Estimates from a network trained on simulations:

ML-r2SCAN gives non-crystalline Fe0.71Ga0.13Co0.09Mg0.07 (remark: a learned potential made the glass) a material density of 7.2 g/cm^3.
ML-r2SCAN+rVV10 gives La0.69Ti0.18Zr0.13O1.655 glass (remark: a learned potential made the glass) a material density of 5.8 g/cm^3.
ML-r2SCAN+rVV10 predicts that amorphous Al67P20Mg13 oxide (remark: a learned potential made the glass) has a material density of 2.9 g/cm^3.
ML-r2SCAN+rVV10 gives Zn0.45Zr0.43Ge0.12O1.55 glass (remark: a learned potential made the glass) a material density of 5.4 g/cm^3.
ML-r2SCAN+rVV10 gives amorphous B$_{0.49}$Si$_{0.4}$P$_{0.07}$Al$_{0.04}$O$_x$ (remark: a learned potential made the glass) a material density of 2.1 g/cm^3.
ML-r2SCAN+rVV10 predicts that amorphous Zr46Ti42La12 oxide (remark: a learned potential made the glass) has a material density of 5.0 g/cm^3.
ML-r2SCAN+rVV10 predicts that Sb0.14Te0.67S0.19 glass (remark: a learned potential made the glass) has a material density of 5.3 g/cm^3.
ML-r2SCAN gives non-crystalline Co0.62Nb0.11Ge0.14B0.13 (remark: a learned potential made the glass) a material density of 8.5 g/cm^3.
ML-r2SCAN+rVV10 gives Ga0.26Ge0.39Se0.35 glass (remark: a learned potential made the glass) a material density of 5.0 g/cm^3.
ML-r2SCAN gives non-crystalline Ni0.9Zr0.07Sn0.03 (remark: a learned potential made the glass) a material density of 8.9 g/cm^3.
ML-r2SCAN+rVV10 gives Na0.92Ge0.08O0.62 glass (remark: a learned potential made the glass) a material density of 3.1 g/cm^3.
ML-r2SCAN+rVV10 predicts that amorphous Al$_{0.56}$Mg$_{0.35}$Hf$_{0.05}$Si$_{0.04}$O$_x$ (remark: a learned potential made the glass) has a material density of 3.5 g/cm^3.
ML-r2SCAN+rVV10 gives amorphous Zr57Si26Lu17 oxide (remark: a learned potential made the glass) a material density of 5.3 g/cm^3.
ML-r2SCAN+rVV10 gives amorphous Pb68S32 oxide (remark: a learned potential made the glass) a material density of 6.7 g/cm^3.
ML-r2SCAN+rVV10 predicts that Ta0.63Si0.25Ti0.12O2.315 glass (remark: a learned potential made the glass) has a material density of 5.9 g/cm^3.
ML-r2SCAN+rVV10 gives amorphous Sb43As19Te38 (remark: a learned potential made the glass) a material density of 5.8 g/cm^3.